{"formula": "InAlP2", "sg": "P-4m2", "case": "Sn on In's site", "xc": "an ML model of the study of a defect (r²SCAN, against HSE06's band edges)", "remark": "further charges may be stable", "defect formation energy at mid-gap under the most favorable growth conditions [eV]": 0.09}
{"formula": "monoclinic ordered Mg8GaSn1.5Ge1.5Se12", "sg": "Cm", "xc": "ML-r²SCAN, without spin-orbit coupling, averaged at 300 K, over all directions", "⟨mh*⟩ [m₀]": 0.75}
{"formula": "P6/mmm NbB2(10-11) on P-3m1 BaMg2Bi2(10-11)", "xc": "ML-r²SCAN+rVV10", "remark": "this method failed a lab check", "work per unit area to separate the interface into two free surfaces [J/m2]": 1.07}
{"formula": "Be8Sr7NiO16", "sg": "C2/m", "xc": "ML-DFT-HSE06", "ΔEf [eV/atom]": -2.72}
{"formula": "Ca2Pt2Si", "sg": "C2/c", "xc": "ML-DFT-r2SCAN", "bare plasma frequency ωpl [eV]": 3.21}
{"formula": "monolayer SnSe2 on Mg(0001)", "xc": "ML-r²SCAN+rVV10", "unrelaxed interfacial cleavage energy [J/m2]": 6.53}
{"formula": "Ta2N3", "sg": "Cmcm", "xc": "ML-DFT-r2SCAN", "electrical resistivity at 300 K [micro-ohm cm]": 98}
{"formula": "non-crystalline Si26.5B5.7Zn3.2O64.7", "xc": "ML-DFT-r2SCAN", "remark": "a learned potential made the glass", "static k value": 4.17}
{"formula": "rhombohedral MgBaTeS", "sg": "R3m", "case": "at 300 K", "xc": "ML-r²SCAN+rVV10", "phonon thermal conductivity of the isotopically pure crystal [W/m-K]": 3.18}
{"formula": "Sb (0001) on a Sr-terminated SrHfO3 (010) substrate", "xc": "ML-r²SCAN+rVV10", "remark": "this method failed a lab check", "reversible work per unit area to separate the interface into two free surfaces [J/m2]": 0.36}
{"formula": "monoclinic ScLi4SbO6", "sg": "C2", "xc": "ML-DFT-r2SCAN", "ΔEf [eV/atom]": -2.43}
{"formula": "tetragonal Cu2NdP2", "sg": "I4/mmm", "xc": "ML-DFT-r2SCAN", "compression modulus [GPa]": 113}